Within ML-DFT-r2SCAN, orthorhombic RbCdO2 (Cmcm) is found to have a static permittivity of 9.